Machine-learning estimates, not calculations

ML-predicted HSE06 predicts that a nearest-neighbor pair of a vacant S site and C in place of one S atom in zinc-blende ZnS has a binding energy (positive if they attract) (between neutral defects) of 2.42 eV.